Estimates from a network trained on simulations for possibly hypothetical materials (not first-principles results).

amorphous As58Y31Sc11 oxide | ML-DFT-HSE06 (remark: a learned potential made the glass) | estimated gap with tail states 4.84 eV
I41/a BaWO4(001) on Fm-3m Cu(100) | ML-r2SCAN+rVV10 (remark: this method failed a lab check) | work of separation 0.90 J/m²
V3Rh on top of β-Ga2O3(001) | ML-r2SCAN with HSE06 band edges (remark: this method failed a lab check) | electron barrier 0.03 eV
YAlCr2O6 (R3, #146) | ML-DFT-HSE06 | estimated band gap 4.53 eV
GdB2 on top of c-BN(110) | ML-DFT-r2SCAN | interface energy 3.42 J/m²
MgCd2S3 (Cmc21) | ML-r2SCANh | electronic permittivity 4.58
Fr3(TeO3)At (P3) | ML-DFT-HSE06 | estimated band gap 3.99 eV
SrPd3Si2(100) surface (C2/m, #12) | an ML model of the study of adsorption in HSE06+D4 (starting from r2SCAN's structures) | adsorption energy of H by HSE06+D4 -0.52 eV
Ba3Sb on amorphous Al2O3 | ML-DFT-r2SCAN (remark: a learned potential made the glass) | unrelaxed work of separation 2.23 J/m²
amorphous As48In14Si38 | ML-r2SCAN+rVV10 (remark: a learned potential made the glass) | density 4.46 g/cm³
amorphous As73Ga18Sb9 | an ML model of a learned potential | density 4.88 g/cm³
Mg3V2O8 (magnesium orthovanadate) (R-3m, #166) | ML-DFT-r2SCAN | mean electron effective mass 7.8 electron masses
TiNbS4 homobilayer | ML-r2SCAN+rVV10 (remark: this method failed a lab check) | work of separation 0.349 J/m²
amorphous Si59Sr41 oxynitride with 21% N | ML-DFT-r2SCAN (remark: a learned potential made the glass) | formation energy -2.70 eV/atom
Ba6Ca7Sn2Mo2Pd2 (P-62m, #189) | ML-DFT-r2SCAN | plasma frequency 1.30 eV
Fr3RhF6 (Fm-3m) | ML-r2SCAN+U | mean electron effective mass 2.50 electron masses
cubic Ag(100)/trigonal Ag2BaS2(10-11) stack | ML-r2SCAN+rVV10 (remark: this method failed a lab check) | work of separation 1.00 J/m²
Eu5Rh2 (C2/c, #15) | ML-DFT-r2SCAN | resistivity at 300 K 75 μΩ cm
DyRhGe5 (P4/mmm, #123) | ML-DFT-r2SCAN | resistivity at 300 K 35.3 μΩ cm
Mg4Al8Sn4AsP15 (Cm), temperature: 300 | ML-r2SCAN+rVV10 | mean lattice thermal conductivity with one isotope of each element at 300 K by the Boltzmann equation in r2SCAN 21.4 W/(m K)
InAs/Cd0.9375Mg0.0625Se on GaSb(110) | ML-HSE06+SOC (remark: this method failed a lab check) | hole barrier from the first layer into the second 0.89 eV
La3MgAg8 (R3m, #160) | ML-DFT-r2SCAN | plasma frequency 2.96 eV
BAs (boron arsenide) (F-43m, #216), H at an interstitial site, in the growth environment that most promotes this defect | ML-r2SCAN with HSE06 band edges (remark: further charges may be stable) | formation energy with Fermi level in mid gap 3.05 eV
Ba3HfS5(101) surface (I4/mcm, #140), from the bulk band edges | ML-DFT-HSE06 | ionization potential 5.46 eV
amorphous P0.75Si0.25O2.375 | ML-r2SCAN+rVV10 (remark: a learned potential made the glass) | density 2.48 g/cm³
BaInAsS4(101) surface (Pnma, #62), from the bulk band edges | ML-DFT-HSE06 | ionization potential 5.76 eV
a-SiO2/a-HfO2 interface with Yb–Zr oxide interlayer (cation ratio 50:50, total cation dose 3.6×10¹⁴ cm⁻²) | ML-DFT-r2SCAN (remark: a learned potential made the glass; this method failed a lab check; the HfO2 is largely crystalline) | threshold shift -0.148 V
TiSi8N12 (Pm), (001) surface | ML-DFT-r2SCAN | ionization potential 5.96 eV
amorphous Hf0.85Al0.12Si0.03OxNy (N/(N+O) = 0.35) | ML-r2SCAN with HSE06's shift (remark: a learned potential made the glass; this method failed a lab check) | estimated Tauc gap 3.64 eV
amorphous Si0.7Zr0.23Ba0.07OxNy (N/(N+O) = 0.2) | ML-r2SCAN+rVV10 (remark: a learned potential made the glass) | Young's modulus 92 GPa
Sn4Ge2H27C30O12F3 (P2_1/c, #14) | ML-r2SCAN+rVV10 | mean electron effective mass 4.5 electron masses
CdSnP2 (cadmium tin phosphide) (I-42d, #122), v_Cd migration, ion charge: 2, path: the easiest | ML-HSE06 on a learned potential's paths | migration barrier 1.20 eV